# Output of a DFT surrogate for possibly hypothetical materials

When Sc6SnB3S2 (C2/m) is calculated with ML-r2SCAN, the ρλ product along the best axis is 19.6 ×10⁻¹⁶ Ω m².
When La3Sc15Rh4Au2 (Amm2) is calculated with ML-r2SCAN, the ρλ product along the best axis is 21.5 ×10⁻¹⁶ Ω m².
When Ti6Na5Pd (Cmmm) is calculated with ML-r2SCAN, the ρλ product along the best axis is 25.7 ×10⁻¹⁶ Ω m².
We ran ML-r2SCAN on Co3AuAl4 (P4/mmm) and found that its ρλ product along the best axis is 12.6 ×10⁻¹⁶ Ω m².